Surrogate-model predictions

Nb on the In sublattice paired with interstitial N at nearest-neighbour distance in bixbyite In2O3 was studied in ML-HSE06, where its energy lowering upon pairing, Nb_In(+2) + N_i(+2) → Nb_In–N_i(+4) equals -1.34 eV.
Within ML-predicted HSE06, a Cu_i interstitial next to interstitial O in alpha-quartz SiO2 is found to have a neutral complex dissociation energy of 4.77 eV.